AlZn2Ga2IrPd2 (P-3m1) / ML-r²SCAN / interband part of Im ε(ω) at a photon energy of 1.5 eV 12.9
Pt5Ni3 (Cmmm) / ML-r²SCAN / interband part of Im ε(ω) at a photon energy of 1.5 eV 34.0
SmMgSi (P-62m) / ML-r²SCAN / interband part of Im ε(ω) at a photon energy of 1.5 eV 20.3
BaLaGa2 (Fm-3m) / ML-r²SCAN / interband part of Im ε(ω) at a photon energy of 1.5 eV 27.5
BiPtSn (F-43m) / ML-r²SCAN / interband part of Im ε(ω) at a photon energy of 1.5 eV 22.8
Y3TaCu2Ni6Sn9 (I-4) / ML-r²SCAN / interband part of Im ε(ω) at a photon energy of 1.5 eV 22.1
Hf2Ni3Au (Imma) / ML-r²SCAN / interband part of Im ε(ω) at a photon energy of 1.5 eV 21.2
SrHf3Pd8 (R3m) / ML-r²SCAN / interband part of Im ε(ω) at a photon energy of 1.5 eV 27.1
Ti2Nb2Co4Si7 (Pm) / ML-r²SCAN / interband part of Im ε(ω) at a photon energy of 1.5 eV 25.4
BiRhGeO (P4/nmm) / ML-r²SCAN / interband part of Im ε(ω) at a photon energy of 1.5 eV 14.0
Sn2Al2Cu (P4/mbm) / ML-r²SCAN / interband part of Im ε(ω) at a photon energy of 1.5 eV 42.3
YCa5Ru6 (Cmmm) / ML-r²SCAN / interband part of Im ε(ω) at a photon energy of 1.5 eV 15.0
Sr3Mn2MoO9 (P-3m1) / ML-r²SCAN+U / interband part of Im ε(ω) at a photon energy of 1.5 eV 5.36
InGeTe (Pca21) / ML-r²SCAN / interband part of Im ε(ω) at a photon energy of 1.5 eV 8.0
Sr2Pt3AuSn4 (P-4m2) / ML-r²SCAN / interband part of Im ε(ω) at a photon energy of 1.5 eV 20.9
Ni2Pt3Si4 (P63/mmc) / ML-r²SCAN / interband part of Im ε(ω) at a photon energy of 1.5 eV 17.1